The numbers that follow are not calculations or measurements: all are machine-learned estimates of what the specified method would give. Some random noise has been added.

In ML-DFT-r2SCAN, the segregation energy (energy change on moving the dopant from inside the semiconductor to its most stable interface site) associated with substitutional Bi on the Si site at the boundary between Si (110) and a film of Zr5Ge3 (remark: an idealized interface) is -1.3 eV.
For reference, the ML-DFT-r2SCAN interfacial dopant segregation energy for substitutional Ga on the Ge site located at the Ge (111)/NiGe boundary (remark: an idealized interface) is -0.2 eV.
[ML-DFT-r2SCAN] The segregation energy (final minus initial energy as the dopant leaves the semiconductor interior for the best interface site) for the Mo3Ge/Ge (110) heterointerface hosting substitutional Mg on the Ge site (remark: an idealized interface) is -1.84 eV.
In the ML-DFT-r2SCAN description of the Mn_i defect where Cr3Ge meets Ge (111) (remark: an idealized interface), the bulk-to-interface transfer energy (dopant energy at the best interface site minus that in the semiconductor) is -3.54 eV.
The short answer is that the ML-DFT-r2SCAN energy of segregation (dopant at the optimal interface site minus dopant in the semiconductor) for Pd on Si (110) with the W_i defect at the interface (remark: an idealized interface) is -2.2 eV.
For the Mn interstitial placed at the Ta2Ni-on-Si (001) interface (remark: an idealized interface), the interface segregation energy expected from ML-DFT-r2SCAN is -3.6 eV.
The ML-DFT-r2SCAN data give the interfacial dopant segregation energy for As on a host lattice site located at the Si (001)/Ni3Sn4 boundary (remark: an idealized interface) as -1.1 eV.
Note on an interstitial F atom at the plane of contact between SrSi and SiGe (110) (remark: an idealized interface): segregation energy with ML-DFT-r2SCAN is about -1.60 eV.
At the ML-DFT-r2SCAN level, the interface segregation energy for Se at a site normally held by Si at the plane of contact between NiGe and Si (111) (remark: an idealized interface) is -1.6 eV.
Modelling Sb on a host lattice site at the junction of a-TiO2 and Si (001) (remark: an idealized interface; a learned potential made the glass) with ML-DFT-r2SCAN, one finds that the minimum segregation energy (interface minus semiconductor interior, at the most favourable site) is -0.7 eV.
In ML-DFT-r2SCAN, the solute segregation energy (energy with the dopant at its preferred interface site less that with it in the semiconductor) associated with an interstitial Nb atom where LaSi meets Ge (110) (remark: an idealized interface) is -3.21 eV.
Result for Ta at an interstitial site where a-Hf2La2O7 meets Si (001) (remark: an idealized interface; a learned potential made the glass), ML-DFT-r2SCAN level, segregation energy (best interface site versus semiconductor bulk, negative values favour pile-up): about 0.8 eV.
